Estimated by a model fitted to DFT

compound & space group & case & theory & result \\
\hline
c-BN & - & Sc_B-Na_i complex & estimated HSE06 & reaction energy gain for Sc_B(0) + Na_i(0) → Sc_B–Na_i(0) 0.85 eV \\
β-SiC & - & interstitial Li beside Cl on the C site & ML-predicted HSE06 & reaction energy gain for Cl_C(+3) + Li_i(+1) → Cl_C–Li_i(+4) -1.34 eV \\
alpha-Al2O3 & R-3c & Nb_Al-Si_Al pair & ML-predicted HSE06 & binding energy (positive if they attract) (Nb_Al(-1) + Si_Al(+1) → Nb_Al–Si_Al(0)) 0.92 eV \\
bixbyite In2O3 & - & F on O's site next to interstitial C & surrogate HSE06 & binding energy of the pair in charge state +3 -0.48 eV \\